Estimated by a model fitted to DFT

Task: estimate the surrogate HSE06 result for Zn on the Ga sublattice immediately neighbouring Si at a site normally held by N in wurtzite GaN.
Answer: energy released by the reaction Si_N(+3) + Zn_Ga(0) + h⁺ → Si_N–Zn_Ga(+4) 4.18 eV

Q: What does estimated HSE06 give for the W_Hf-Cu_i complex in monoclinic HfO2?
A: The binding energy of the complex formed via W_Hf(-1) + Cu_i(+1) → W_Hf–Cu_i(0) is 0.87 eV.

Task: estimate the ML-predicted HSE06 result for the Al_Ge substitutional defect and Hf on the Ge sublattice side by side in diamond-cubic Ge.
Answer: stabilization energy of the pair in Al_Ge(-1) + Hf_Ge(0) → Al_Ge–Hf_Ge(-1) -0.15 eV

Task: estimate the estimated HSE06 result for the B_C-Zn_Si complex in 4H-SiC.
Answer: fixed-charge binding energy (q = 0) 1.46 eV

Q: What does ML-estimated HSE06 give for a nearest-neighbor pair of germanium on the indium site and calcium in place of one gallium atom in InGaZnO4 in P2/m (an ordered alloy)?
A: The neutral binding energy is 2.96 eV.

Q: What does surrogate HSE06 give for the Ta_In-V_In complex in bixbyite In2O3?
A: The binding energy evaluated at the conduction band's bottom is 2.79 eV.